Machine-learning estimates, not calculations

surrogate HSE06 gives C on B's site next to Nb on B's site in cubic BN a stabilization energy of the pair in C_B(-1) + Nb_B(0) → C_B–Nb_B(-1) of 2.01 eV.
ML-estimated HSE06 predicts that N occupying one O site with the Ag_Zr substitutional defect as its nearest neighbour in monoclinic ZrO2 has a binding energy in the neutral charge state of 3.96 eV.
ML-predicted HSE06 gives N on O's site next to interstitial Li in HfO2 [Pca21] an energy lowering upon pairing, N_O(-1) + Li_i(+1) → N_O–Li_i(0) of 0.36 eV.
ML-predicted HSE06 predicts that the nearest-neighbour configuration of Li at an interstitial site and the Cl-on-As substitution in zinc-blende GaAs has a binding energy of the complex formed via Cl_As(0) + Li_i(+1) → Cl_As–Li_i(+1) of 0.28 eV.
ML-HSE06 predicts that the Al_Ge-B_Si pair in zinc-blende SiGe [F-43m] (an ordered alloy) has a binding energy of the neutral pair of -0.1 eV.
ML-predicted HSE06 predicts that Al on the Si sublattice paired with substitutional Ag on the Si site at nearest-neighbour distance in c-Si has a binding energy (positive if they attract) (between neutral defects) of 1.37 eV.
ML-HSE06 predicts that a N atom occupying a C site paired with an O_C substitution in diamond (C) has a binding energy in the neutral charge state of 3.74 eV.
surrogate HSE06 predicts that the 1NN complex of a single C atom replacing Al with substitutional Zr on the Al site in zinc-blende AlAs has a binding energy of the pair in charge state -1 of 0.89 eV.
ML-estimated HSE06 gives Fe substituting for Al and N on the O sublattice on neighbouring sites in θ-Al2O3 a complex binding energy for total charge -1 of 0.38 eV.
surrogate HSE06 predicts that a complex of a C atom occupying a Si site and a Pt_C substitution in 4H-SiC has a binding energy (Fermi level at the conduction band's bottom) of 2.02 eV.
ML-estimated HSE06 predicts that the nearest-neighbour pair of the O interstitial and substitutional C on the O site in α-quartz SiO2 [P3221] has a E_B (neutral) of 4.55 eV.
ML-HSE06 predicts that a Cr interstitial paired with a H_i interstitial in HfZrO4 [Pc] (an ordered alloy) has a Fermi-level-dependent binding energy at mid-gap of -0.11 eV.
ML-HSE06 gives nitrogen in place of one gallium atom next to an extra, interstitial hydrogen atom in wurtzite GaN a E_B (neutral) of 3.63 eV.
estimated HSE06 gives a phosphorus atom occupying an antimony site next to a Fe_i interstitial in cubic GaSb a complex binding energy for total charge +1 of 0.09 eV.
ML-HSE06 predicts that a complex of a Ga atom occupying a Mo site and Re at a Mo site in molybdenite (MoS2) [P63/mmc] has a binding energy (positive if they attract) (Fermi level at mid-gap) of 0.89 eV.
estimated HSE06 gives Se on P's site next to interstitial vanadium (V, which isn't a vacancy) in zinc-blende InP [F-43m] an Eb (positive if bound) for Se_P[+] + vanadium_i[0] + e⁻ → (Se_P–vanadium_i)[0] of 0.23 eV.